Estimated by a model fitted to DFT

* Pm$\bar{3}$m LaMg (111) deposited on Pm$\bar{3}$m TmAu (111): ML-estimated r²SCAN+rVV10 work of separation 2.21 J/m²
* P2$_{1}$/c SrNb$_{2}$O$_{6}$ (011) deposited on P2$_{1}$/c Ba$_{2}$Bi$_{2}$O$_{5}$ (100): ML-estimated r²SCAN+rVV10 work of separation 0.77 J/m²
* R-3c LaCuO3(01-12) on P4/mmm CoPt(100): ML-estimated r²SCAN+rVV10 work of separation 3.95 J/m²
* F-43m BeS(110) on Pnma SrZnO2(001): ML-estimated r²SCAN+rVV10 work of separation 1.43 J/m²
* Pm$\bar{3}$m LaMg (110) deposited on Cmcm Hf$_{3}$AlN (010): ML-estimated r²SCAN+rVV10 work of separation 2.49 J/m²
* Pm-3m TlCl(110) on Pnma LaCrO3(100): ML-estimated r²SCAN+rVV10 work of separation 0.79 J/m²
* Fm$\bar{3}$m Rh (111) deposited on Fm$\bar{3}$m ErSb (100): ML-estimated r²SCAN+rVV10 work of separation 2.87 J/m²
* Fm-3m LuS(100) on Cmcm ZrSi(010): ML-estimated r²SCAN+rVV10 work of separation 2.1 J/m²
* Fm$\bar{3}$m LiI (111) deposited on R$\bar{3}$m BaTiF$_{6}$ (11$\bar{2}$0): ML-estimated r²SCAN+rVV10 work of separation 0.39 J/m²
* P6$_{3}$/mmc PtSb (10$\bar{1}$1) deposited on I4/mmm ZrAl$_{3}$ (001): ML-estimated r²SCAN+rVV10 work of separation 3.44 J/m²
* P6/mmm LaZn$_{5}$ (10$\bar{1}$0) deposited on P2$_{1}$2$_{1}$2 Pd$_{7}$Se$_{4}$ (110): ML-estimated r²SCAN+rVV10 work of separation 3.14 J/m²
* F$\bar{4}$3m ScPtSb (110) deposited on Pnma YScO$_{3}$ (100): ML-estimated r²SCAN+rVV10 work of separation 1.26 J/m²